Rough figures, taken from calculations and perturbed at random.

Density functional theory with approximate HSE06 + spin-orbit coupling puts the change in electron Schottky barrier height for S for Ge in plane 1 (site 3, with 3 Ti, 2 Ge and 1 Si as neighbours) at a contact of amorphous Ti0.50(Si,Ge)0.50 on Si0.5Ge0.5, sample 2 at 0.24 eV.
The approximate r2SCAN (VASP, relaxed) data give the change in electron Schottky barrier height for Ga_Ge at the a-Ti$_{0.50}$(Si,Ge)0.50/Si$_{0.5}$Ge$_{0.5}$ contact (plane 3, site 5, 2 Ge + 2 Si neighbours, wide sample 7) as 0.14 eV.
For the change in electron Schottky barrier height of Si-site B at the junction of amorphous Ti$_{0.50}$Si$_{0.50}$ with Si (sample no. 7, layer 1, site no. 3, local environment: 4 Ti, 2 Si), approximate HSE06 + spin-orbit coupling yields about 0.1 eV.
Using approximate r2SCAN (VASP, relaxed, spin orbit: False), we find that the change in electron Schottky barrier height for In in a void on the film side of the a-Ti$_{0.50}$Si$_{0.50}$/Si interface (sample 25, site 2, coordinated by 2 Ti and 7 Si) is about 0.3 eV.
The change in electron Schottky barrier height obtained with approximate r2SCAN (VASP, relaxed, force limit: 0.01, spin orbit: False) for sample 1 of the contact of amorphous Ti$_{0.62}$Si$_{0.38}$ on silicon with Si replaced by In at plane 3, site 4 (4 Si neighbours) is 0.4 eV.
Modelling substitutional Ga on Si site 1 (2 Ge and 2 Si neighbors) in layer 4 of the a-Ti$_{0.50}$(Si,Ge)0.50/Si$_{0.5}$Ge$_{0.5}$ interface (sample 17) with approximate r2SCAN (VASP, relaxed, k points: 4), one finds that the change in electron Schottky barrier height is 0.7 eV.
Approximate r2SCAN (VASP, relaxed) change in electron Schottky barrier height for B for Si in plane 1 (site 1, with 4 Si as neighbours) at a contact of amorphous Zr0.50Si0.50 on Si, sample 3: 0.18 eV.
Next is substitutional Sb on Si site 1 (1 Ge and 3 Si neighbors) in layer 4 of the a-Ti$_{0.50}$(Si,Ge)0.50/Si$_{0.5}$Ge$_{0.5}$ interface (sample 21), where approximate r2SCAN (VASP, relaxed) puts the change in electron Schottky barrier height at about -0.7 eV.
We consider Se_Ge at the a-Ti$_{0.50}$(Si,Ge)0.50/Si$_{0.5}$Ge$_{0.5}$ contact (plane 3, site 5, 2 Ge + 2 Si neighbours, wide sample 7), for which the approximate HSE06 + spin-orbit coupling change in electron Schottky barrier height is -0.4 eV.
Evaluating the change in electron Schottky barrier height for Ga for Si in plane 3 (site 1, with 3 Ge and 1 Si as neighbours) at a contact of amorphous Ti0.50(Si,Ge)0.50 on Si0.5Ge0.5, sample 4 with approximate HSE06 (VASP, unrelaxed, k points: 2) gives 0.4 eV.
Checked the approximate r2SCAN (VASP, relaxed, spin orbit: False) change in electron Schottky barrier height for substitutional Sb on Si site 1 (3 Ge and 1 Si neighbors) in layer 4 of the a-Ti$_{0.50}$(Si,Ge)0.50/Si$_{0.5}$Ge$_{0.5}$ interface (sample 9) and got about -0.58 eV.
Approximate HSE06 + spin-orbit coupling change in electron Schottky barrier height for S_Ge at the a-Ti$_{0.50}$(Si,Ge)0.50/Si$_{0.5}$Ge$_{0.5}$ contact (plane 3, site 6, 1 Ge + 3 Si neighbours, wide sample 7): -0.27 eV.
In the approximate r2SCAN (VASP, unrelaxed) description of silicon contacted by amorphous Ti$_{0.50}$Si$_{0.50}$ (wide sample 9) with the Si atom at site 5 of plane 1 (first neighbours: 2 Ti, 3 Si) replaced by Al, the change in electron Schottky barrier height is 0.12 eV.
Question: For Ga for Ge in plane 5 (site 3, with 3 Ge and 1 Si as neighbours) at a contact of amorphous Ti0.50(Si,Ge)0.50 on Si0.5Ge0.5, sample 9, what is the change in electron Schottky barrier height in approximate r2SCAN (VASP, relaxed)? Answer: 0.95 eV.
We consider Si-site Ga at the junction of amorphous Ti$_{0.33}$Si$_{0.67}$ with Si (sample no. 2, layer 1, site no. 3, local environment: 2 Ti, 4 Si), for which the approximate r2SCAN (VASP, relaxed) change in electron Schottky barrier height is 0.12 eV.
